According to ML-r²SCAN+rVV10, non-crystalline antimony-tellurium-selenium (46 at.% Sb, 7 at.% Te and 47 at.% Se) (remark: a learned potential made the glass) has a volumetric mass density of 5.41 g cm⁻³. According to ML-r²SCAN+rVV10, amorphous Y53Fe47 oxide (remark: a learned potential made the glass) has a volumetric mass density of 5.20 g cm⁻³. At the ML-r²SCAN+rVV10 level, amorphous Ni61Si23Ti16 oxide (remark: a learned potential made the glass) shows a volumetric mass density of 4.24 g cm⁻³. According to ML-DFT-r2SCAN, amorphous cobalt-aluminum (77 at.% Co and 23 at.% Al) (remark: a learned potential made the glass) has a volumetric mass density of 7.44 g cm⁻³.